Estimates for ideal, clean interfaces

P63/mmc Ta2GaC(0001) on Cmc21 ZrGeTe4(010) | ML-estimated r²SCAN+rVV10 (remark: this method failed a lab check: work of separation) | work of separation 2.07 J/m²
AlInP2(112) [zincblende (110)]/CaNb2O6(100) stack | ML-estimated r²SCAN+rVV10 | work of separation 0.59 J/m²